formula & space group & system & method & remark & result \\
\hline
Cr3Si/c-BN(001) Schottky junction & - & - & ML-r²SCAN with HSE06 band edges & this method failed a lab check & barrier height ΦBn 3.26 eV \\
tetragonal Ca9La3ZnSn3Pd8 & P4/mmm & - & ML-r²SCAN & - & rigidity modulus 24.7 GPa \\
Ti4Ni4Ge7 & I4/mmm & - & ML-r²SCAN & - & rigidity modulus 87 GPa \\
monoclinic Na2LaScW4O16 & P2/c & - & ML-r²SCAN & - & direction-averaged coefficient of linear thermal expansion (CLTE) at 300 K 10.1 ×10⁻⁶ K⁻¹ \\
trigonal Ba2Sr4In3Si9Ru12 & P3m1 & - & ML-r²SCAN & - & plasma frequency ωp 2.83 eV \\
HfSc2In6Rh9 & P-42m & (101) surface & ML-r²SCAN & - & workfunction 4.21 eV \\
2L-MoMnTeO6 & - & - & ML-r²SCAN+rVV10 & this method failed a lab check & work of separation 0.541 J/m2 \\
cubic Na4In3Ge3O12(BH4) & P-43n & - & ML-r²SCAN & without LO-TO splitting & highest Γ-point phonon frequency 2612 cm⁻¹ \\